Properties predicted by machine learning for known or invented materials (not first-principles results)

Calculations on CuAu(101) on Ta-ended TaN(0001) (ε-TaN structure) with ML-r2SCAN+rVV10 (remark: this method failed a lab check) yield a work of separation of 4.5 J/m². Calculations on NaCsSb (C2/m, No. 12) with ML-r2SCAN+rVV10 yield a hole mass of 1.0 m_e. With ML-r2SCAN+rVV10 with HSE06 band edges, we obtain for monolayer WSi2N4 on Ag(100) (remark: this method failed a lab check) an electron barrier of 0.6 eV. With ML-r²SCAN, we obtain for the (0001) Cu3Ti2Li surface (P-3m1, No. 164) a surface energy of 1.3 J/m². With ML-r2SCAN+rVV10, we obtain for BeP2C2S (P-1, No. 2) (temperature: 300) a mean lattice thermal conductivity with one isotope of each element at 300 K by the Boltzmann equation in r2SCAN of 97 W/(m K). With ML-r²SCAN, we obtain for the (001) Na2Rb2SiO4 surface (P-1, No. 2) an ionization potential of 2.8 eV. Calculations on Zn4Sr3 (Immm, No. 71) with ML-r²SCAN yield a bulk modulus of 29 GPa. Calculations on the (10-1) CuO surface (P21/c, No. 14) (from the bulk band edges) with ML-r²SCAN yield an ionization potential of 5.4 eV. Calculations on Ti3Ta in contact with amorphous ZrO2, with 7 O/nm² at the interface with ML-r²SCAN (remark: a learned potential made the glass; this method failed a lab check) yield an effective work function of 3.7 eV. Calculations on the Ga (010)/antimonene monolayer contact with ML-r2SCAN+rVV10 yield a unrelaxed work of separation of 1.0 J/m². With ML-r²SCAN, we obtain for the (110) Sc5GeO5 surface (C2/m, No. 12) a work function of 2.8 eV. With ML-r2SCAN+rVV10, we obtain for CaN2H20B4 (Aea2, No. 41) a predicted band gap of 6.2 eV.